* junction between β-(AlₓGa₁₋ₓ)₂O₃ (x = 0.375) and β-(AlₓGa₁₋ₓ)₂O₃ (x = 0.625) on a (001) β-In₂O₃ substrate: an ML model of a dielectric-dependent hybrid + SOC (remark: this method failed a lab check) conduction band discontinuity ΔEc (positive if higher in β-Al₁.₂₅Ga₀.₇₅O₃) 0.40 eV
* β-Al0.5In0.25Ga1.25O3/β-Al0.75Ga1.25O3 on β-AlGaO3(001): an ML model of a dielectric-dependent hybrid + SOC (remark: this method failed a lab check) conduction band discontinuity ΔEc (positive if higher in β-Al₀.₇₅Ga₁.₂₅O₃) 0.55 eV
* BaHf0.25Ti0.75O3/K0.5Na0.5TaO3 on NaNbO3(001): an ML model of a dielectric-dependent hybrid + SOC (remark: this method failed a lab check) conduction band discontinuity ΔEc (positive if higher in K₀.₅Na₀.₅TaO₃) 0.27 eV
* junction between KTaO₃ and La₀.₅Bi₀.₅In₀.₅Y₀.₅O₃ on a (001) Ba₀.₅Sr₀.₅HfO₃ substrate: an ML model of a dielectric-dependent hybrid + SOC (remark: this method failed a lab check) conduction band discontinuity ΔEc (positive if higher in La₀.₅Bi₀.₅In₀.₅Y₀.₅O₃) 1.22 eV
* junction between La₀.₅Y₀.₅Al₀.₇₅Sc₀.₂₅O₃ and KₓNa₁₋ₓNbO₃ (x = 0.5) on a (001) NaNbO₃ substrate: an ML model of a dielectric-dependent hybrid + SOC (remark: this method failed a lab check) conduction band discontinuity ΔEc (positive if higher in K₀.₅Na₀.₅NbO₃) -3.68 eV
* junction between SrSnₓTi₁₋ₓO₃ (x = 0.25) and YAlₓIn₁₋ₓO₃ (x = 0.25) on a (001) NdScO₃ substrate: an ML model of a dielectric-dependent hybrid + SOC (remark: this method failed a lab check) conduction band discontinuity ΔEc (positive if higher in YAl₀.₂₅In₀.₇₅O₃) 1.54 eV
* junction between LaGaₓSc₁₋ₓO₃ (x = 0.75) and BaₓPb₁₋ₓTiO₃ (x = 0.5) on a (001) SrTiO₃ substrate: an ML model of a dielectric-dependent hybrid + SOC (remark: this method failed a lab check) conduction band discontinuity ΔEc (positive if higher in Ba₀.₅Pb₀.₅TiO₃) -3.04 eV
* BaHf0.25Ti0.75O3/LaSc0.75Lu0.25O3 on Ba0.5Pb0.5Hf0.75Ge0.25O3(001): an ML model of a dielectric-dependent hybrid + SOC (remark: this method failed a lab check) conduction band discontinuity ΔEc (positive if higher in LaSc₀.₇₅Lu₀.₂₅O₃) 2.88 eV
* junction between β-Al₀.₂₅In₀.₂₅Ga₁.₅O₃ and β-(AlₓGa₁₋ₓ)₂O₃ (x = 0.75) on a (010) β-Ga₂O₃ substrate: an ML model of a dielectric-dependent hybrid + SOC (remark: this method failed a lab check) conduction band discontinuity ΔEc (positive if higher in β-Al₁.₅Ga₀.₅O₃) 1.47 eV
* NaTaO3/AgSbO3 on KSbO3(001): an ML model of a dielectric-dependent hybrid + SOC (remark: this method failed a lab check) conduction band discontinuity ΔEc (positive if higher in AgSbO₃) -2.42 eV
* β-In0.25Ga1.75O3/β-Al1.5Ga0.5O3 on β-Al0.75Ga1.25O3(−201): an ML model of a dielectric-dependent hybrid + SOC (remark: this method failed a lab check) conduction band discontinuity ΔEc (positive if higher in β-Al₁.₅Ga₀.₅O₃) 1.35 eV
* LaAl0.75Sc0.25O3/Sr0.5Ca0.5Zr0.25Sn0.75O3 on SrTiO3(001): an ML model of a dielectric-dependent hybrid + SOC (remark: this method failed a lab check) conduction band discontinuity ΔEc (positive if higher in Sr₀.₅Ca₀.₅Zr₀.₂₅Sn₀.₇₅O₃) -0.92 eV
* AgTaO3/BiAl0.25Sc0.75O3 on CaTiO3(001): an ML model of a dielectric-dependent hybrid + SOC (remark: this method failed a lab check) conduction band discontinuity ΔEc (positive if higher in BiAl₀.₂₅Sc₀.₇₅O₃) 0.55 eV
* junction between PbHfₓSn₁₋ₓO₃ (x = 0.75) and SrHfO₃ on a (001) KTaO₃ substrate: an ML model of a dielectric-dependent hybrid + SOC (remark: this method failed a lab check) conduction band discontinuity ΔEc (positive if higher in SrHfO₃) 2.20 eV
* junction between PbTiO₃ and AgTaO₃ on a (001) KTaO₃ substrate: an ML model of a dielectric-dependent hybrid + SOC (remark: this method failed a lab check) conduction band discontinuity ΔEc (positive if higher in AgTaO₃) 0.35 eV
* junction between AgTaₓNb₁₋ₓO₃ (x = 0.25) and KTaₓNb₁₋ₓO₃ (x = 0.25) on a (001) La₀.₅Y₀.₅Al₀.₅Sc₀.₅O₃ substrate: an ML model of a dielectric-dependent hybrid + SOC (remark: this method failed a lab check) conduction band discontinuity ΔEc (positive if higher in KTa₀.₂₅Nb₀.₇₅O₃) -0.03 eV